ML estimates for real and hypothetical materials (not first-principles results).

We ran ML-DFT (r2SCAN) on LiLa2ScSiGe2 [C2/m] and found that its vib. free energy (200 K) is 10.0 meV per atom.
When Tl3CsOs2O8 [#164] is calculated with ML-DFT (r2SCAN), the max. atomic-sphere spin moment ms is 0.55 Bohr magnetons.
When Na5SrAg3Pb3Br22 [#53] is calculated with ML-r2SCAN+rVV10 shifted to the HSE06 gap, the index of refraction along c at a wavelength of 589 nm is 1.97.
We ran ML-DFT (r2SCAN) on LaRh4Al8Si [I4/mmm] and found that its smallest principal plasma frequency is 2.86 eV.